# Approximate values from a learned model for possibly hypothetical materials

We ran ML-DFT-r2SCAN on Pa2U2C3 (P4322, no. 95) and found that its resistivity ρ at 300 K is 112 uOhm cm.
When Y7Ga16Sb (Amm2, no. 38) is calculated with ML-DFT-PBEsol, the resistivity ρ at 300 K is 40.0 uOhm cm.
When Nd10Si6TcN3 (C2, no. 5) is calculated with ML-DFT-r2SCAN, the resistivity ρ at 300 K is 251 uOhm cm.
We ran ML-DFT-r2SCAN on Co2ZnGe2 (P-3m1, no. 164) and found that its resistivity ρ at 300 K is 14.9 uOhm cm.
We ran ML-DFT-r2SCAN on WSi3 (Pmmm, no. 47) and found that its resistivity ρ at 300 K is 26.0 uOhm cm.
We ran ML-DFT-PBEsol on Ca3Ce3MgAu2 (I4/mmm, no. 139) and found that its resistivity ρ at 300 K is 103 uOhm cm.
We ran ML-DFT-r2SCAN on Mg3ScNb2Rh12 (P42nm, no. 102) and found that its resistivity ρ at 300 K is 20.9 uOhm cm.
When Nb39FeTe2Ru9 (R3m, no. 160) is calculated with ML-DFT-r2SCAN, the resistivity ρ at 300 K is 63 uOhm cm.